# Properties predicted by machine learning (not simulated directly)

ML-HSE06 run on ordered Hg0.2Zn0.8S (#15) finished: predicted bandgap = 2.47 eV
ML-HSE06 run on CsTlRhF6 (P312) finished: predicted bandgap = 1.39 eV
ML-HSE06 run on PbZrGeO5 (#2) finished: predicted bandgap = 4.64 eV
ML-evGW0 run on SrLa2Al3F17 (#5) finished: predicted bandgap = 11.26 eV
ML-GW (G₀W₀@HSE06) run on Tl2SiTe5 (#140) finished: predicted bandgap = 0.73 eV
ML-HSE06 run on Rb8Gd7LuO16 (#2) finished: predicted bandgap = 4.60 eV
ML-HSE06 run on Na2MgGeS4 (#7) finished: predicted bandgap = 3.94 eV
ML-HSE06 run on KCr3F9 (#38) finished: predicted bandgap = 0.00 eV
ML-HSE06 run on SrMo6Ge8 (#148) finished: predicted bandgap = 0.00 eV
ML-G0W0 with spin-orbit coupling run on Se2N2O9 (#197) finished: predicted bandgap = 5.09 eV
ML-HSE06 run on GaBO3 (gallium borate) (#167) finished: predicted bandgap = 6.34 eV
ML-DD-r2SCANH with spin-orbit coupling run on K2PbO2 (C2/c) finished: predicted bandgap = 3.72 eV
ML-HSE06+D3 run on LaAgGa2S6 (#163) finished: predicted bandgap = 1.13 eV
ML-HSE06 run on ordered Ba1.5Sr0.5Ge (#72) finished: predicted bandgap = 0.22 eV
ML-G0W0 with spin-orbit coupling run on Cs2Ga2ZrTe4 (P42/mcm) finished: predicted bandgap = 1.20 eV
ML-HSE06 run on Bi3Cu2Sb3O14 (#2) finished: predicted bandgap = 3.26 eV